# Approximate values from a learned model for possibly hypothetical materials

Calculations on the (221) surface of CrNi6In (space group P4/mmm) with ML-r²SCAN yield a surface energy of 2.0 J/m². With ML-r²SCAN, we obtain for the Ga_Ca + Ca_Ga antisite pair in Ca$_{3}$Ga$_{4}$ (space group Immm) (charge: 0) an energy to exchange two nearby atoms of 2.8 eV.